These calculated values have been blurred a little, so none is exact

At the approximate DFT-HSE06 level, the (S_O + N_O) complex in α-quartz silicon dioxide (remark: the host may rearrange around N_O–S_O(+3); N_O–S_O(+3) may not be converged; the host may rearrange around N_O–S_O(+2)) shows a (3+/2+) triple donor level below the conduction band of 8.02 eV.